These calculated values have been blurred a little, so none is exact

| Compound | Symmetry | System | Method | Remark | Result |
|---|---|---|---|---|---|
| wurtzite GaN | - | Be at an interstitial site next to one Fe atom in place of a host Ga atom | approximate HSE06 | - | binding energy (positive if they attract) (Fe_Ga(-1) + Be_i(+2) + e⁻ → Fe_Ga–Be_i(0)) 2.03 eV |
| tungstenite (WS2) | P63/mmc | C on S's site next to Re on W's site | approximate HSE06 | the donor level of Re_W is probably too deep | binding energy with pair and constituents neutral 0.47 eV |
| β-Ga2O3 | - | one Sn atom in place of a host Ga atom and substitutional Li on the Ga site on neighbouring sites | approximate HSE06 | - | binding energy (positive if they attract) (Li_Ga(+1) + Sn_Ga(+1) → Li_Ga–Sn_Ga(+2)) -0.21 eV |
| monoclinic HfO2 | - | Mg occupying one Hf site immediately neighbouring Lu occupying one Hf site | approximate HSE06 | - | binding energy evaluated at mid-gap -0.34 eV |
| α-quartz SiO2 | - | complex of a Ge atom occupying a Si site and Mg in place of one Si atom | approximate HSE06 | - | binding energy (positive if they attract) (Ge_Si(0) + Mg_Si(-2) → Ge_Si–Mg_Si(-2)) -0.26 eV |
| silicon | - | Ge_Si substitutional defect immediately neighbouring an extra Cu atom between lattice sites | approximate HSE06 | - | binding energy (positive if they attract) (Fermi level at mid-gap) -0.23 eV |
| θ-Al2O3 | - | Ga on Al's site next to a vacancy of Al | approximate HSE06 | Ga_Al–v_Al(-3) may not be converged | ε(-2/-3) above the valence band maximum 2.41 eV |
| zinc-blende AlAs | F-43m | substitutional Si on the Al site next to Si occupying one Al site | approximate HSE06 | - | reaction energy gain for Si_Al(+1) + Si_Al(+1) + 2 e⁻ → Si_Al–Si_Al(0) 0.54 eV |
| bulk hexagonal BN | - | N_B-N_B complex | approximate HSE06 | - | ε(+2/+1) referenced to the valence band edge 0.94 eV |
| fluorite CaF2 | - | +2 state of the Zr interstitial, unpaired electrons: 2 | approximate r2SCAN | r2SCAN's barrier changed by -0.58 eV from the smaller supercell to the larger, so it may not be converged in the cell's size; The lowest form's or the saddle's largest moves, in the smaller cell and then in HSE06, add up to over 0.8 Å, so HSE06's value is less sure | long-range migration barrier (in all three dimensions) 3.28 eV |
| wurtzite AlN | - | nearest-neighbor pair of zirconium in place of one aluminum atom and zinc substituting for aluminum | approximate HSE06 | - | transition level below conduction band (+1/0) 5.27 eV |
| alpha-SnO | P4/nmm | K on Sn's site next to Y on Sn's site | approximate HSE06 | - | binding energy (positive if they attract) (Fermi level at the valence band's top) 0.51 eV |
| rutile GeO2 | - | N_O substitution | approximate HSE06 | the host may rearrange around N_O(+4) | thermodynamic +4/0 level above the valence band 0.59 eV |
| hexagonal La2O3 | - | F on O's site next to Si on La's site | approximate HSE06 | - | defect-pair binding energy for F_O(+1) + Si_La(-1) → F_O–Si_La(0) 0.37 eV |
| HfZrO4 | Pc | La at a site normally held by Zr immediately neighbouring W occupying one Hf site, an ordered alloy | approximate HSE06 | - | transition level above valence band (+2/+1) 0.24 eV |
| zinc-blende ZnTe | - | nearest-neighbour pair of the P-on-Te substitution and substitutional Al on the Zn site | approximate HSE06 | - | charge-conserving binding energy for Al_Zn(+1) + P_Te(-1) → Al_Zn–P_Te(0) 0.51 eV |
| InP | F-43m | Ar_i^0, zinc-blende | approximate r2SCAN | - | migration barrier (in all three dimensions) 0.86 eV |
| GaAs | F-43m | migration of interstitial molybdenum, zinc-blende, charge +2, unpaired electrons: 2 | approximate r2SCAN | If the spin changes on the way, to 4 unpaired electrons, the barrier in r2SCAN could be as low as 1.17 eV; If the spin changes on the way, to 4 unpaired electrons, the barrier in HSE06 could be as low as 1.20 eV | kinetic barrier to long-range diffusion (in all three dimensions) 1.76 eV |
| wurtzite ZnO | - | complex of Mg substituting for Zn and the Li_i defect at nearest-neighbour separation | approximate HSE06 | - | neutral-state association energy -0.58 eV |